Approximate values from a learned model for known or invented materials (not first-principles results).

1. Si5Pd3Pt3Rh2W2 in R3m: ML-r2SCAN meta-GGA predicted electronic band gap 0.0 eV
2. CdAlCl4 in P2/m: ML-HSE06 hybrid DFT predicted electronic band gap 3.6 eV
3. amorphous Ge17Se56S14Te13: ML-r2SCAN+rVV10 (remark: a learned potential made the glass) energy of formation -0.1 eV per atom
4. NiY2O in R-3m: ML-HSE06 hybrid DFT predicted electronic band gap 0.0 eV